Approximate values from a learned model for real and hypothetical materials (not calculations)

the TiNi₂Ga/β-Ga₂O₃(2̄01) contact was studied in ML-r²SCAN with HSE06 band edges (remark: this method failed a lab check), where its p-type Schottky barrier equals 4.4 eV.
Within ML-r²SCAN with HSE06 band edges, Y5Ge3 on Si(111) (remark: this method failed a lab check) is found to have a p-type Schottky barrier of 0.9 eV.
Within ML-r²SCAN with HSE06 band edges, the Ir₂Si/germanium(100) contact (remark: this method failed a lab check) is found to have a p-type Schottky barrier of 0.0 eV.
WGe2 on SiGe(001) was studied in ML-r²SCAN with HSE06 band edges (remark: this method failed a lab check), where its p-type Schottky barrier equals 0.3 eV.
the tantalum disilicide/6H-SiC(0001) contact was studied in ML-r²SCAN with HSE06 band edges (remark: this method failed a lab check), where its p-type Schottky barrier equals 1.8 eV.
ZrGa2 on diamond(001) was studied in ML-r²SCAN with HSE06 band edges (remark: this method failed a lab check), where its p-type Schottky barrier equals 1.3 eV.
the Zr₅Pb₃/silicon(111) contact was studied in ML-r²SCAN with HSE06 band edges (remark: this method failed a lab check), where its p-type Schottky barrier equals 0.8 eV.
the NbIr₃/gallium phosphide (100) contact was studied in ML-r²SCAN with HSE06 band edges (remark: this method failed a lab check), where its p-type Schottky barrier equals 1.2 eV.
Within ML-r²SCAN with HSE06 band edges, RhSb on Si(110) (remark: this method failed a lab check) is found to have a p-type Schottky barrier of 0.5 eV.
Within ML-r²SCAN with HSE06 band edges, the chromium monoboride/gallium phosphide (100) contact (remark: this method failed a lab check) is found to have a p-type Schottky barrier of 1.1 eV.
the WIr₃/InAlP₂(001) contact was studied in ML-r²SCAN with HSE06 band edges (remark: this method failed a lab check), where its p-type Schottky barrier equals 1.1 eV.
Within ML-r²SCAN with HSE06 band edges, YCu5 on H-terminated diamond(001) (remark: this method failed a lab check) is found to have a p-type Schottky barrier of 1.4 eV.